ML-r2SCAN+U shifted to the HSE06 gap gives Lu4Ti3FeSiO13 (C2/c) a refractive index at 589 nm of 2.34.
ML-r2SCAN+rVV10 shifted to the HSE06 gap gives PScTe4 (#14) a refractive index at 589 nm of 3.94.